ML-r2SCAN+rVV10 gives silicon calcium potassium aluminum oxynitride glass (Ca/(Si+Ca+K+Al) = 0.16, K/(Si+Ca+K+Al) = 0.15, Al/(Si+Ca+K+Al) = 0.09, N/(N+O) = 0.37) (remark: a learned potential made the glass) a Young's modulus of 92 GPa.